Estimates, from a fitted model

# ML-estimated thermal conductivity [W/(m K)]
Se₈Si₃Zn₂: 1.60
Sc₀.₄Yb₁.₆Si₂O₇: 3.90
Bi₆Al₂Eu₅: 1.15
AsBr₃SeF₆: 0.86
NaNi(OH)₃·3H₂O: 2.02
KAgS: 1.07
F₂.₀₀₁La₀.₀₀₁Sr₀.₉₉₉ (space group Fm3̄m, no. 225): 7.5
VK₃Se₄: 0.87
WCs₅I₉: 0.469
Sr₈Ga₂₅.₈Si₂₀.₂: 9.6
YSbTe₂O: 1.34
potassium hexafluorostannate: 2.62
MnY₃Eu₃O₁₁: 2.60
BiCoO₂: 34.0
Mn₂LaKO₆: 3.44
magnesium germanium arsenide: 8.4
CrDy₂S₄: 1.55
B₀.₁₅Ga₀.₈₅N (space group P6₃mc, no. 186): 14.6
Zr₀.₆₄Y₀.₃₆O₁.₉₂₆: 2.86
Li₃NWO₃: 3.08
Er₄Eu₉Ge₆O₁₅: 1.65
BeGeAs₂ (space group I4̄2d, no. 122): 36.2
LiBrO₃: 1.43
Ti₂DyBa₃O₉ (space group P6₃/mmc, no. 194): 1.78
OsRb₂Cl₆: 0.81
Eu₂GeO₄: 3.02
BaRe3MoH4O12: 1.77
Sn2Os: 19.2
SrLaRbSe₃: 1.54
Sn₂Mn₃Te₆: 1.17
CsSF₅: 0.82
LaBr₀.₀₅Cl₂.₉₅ (space group P6₃/m, no. 176): 1.28